RaGa2GeS6 (space group P1)
functional: ML-r²SCAN
modulus of elasticity: 45 GPa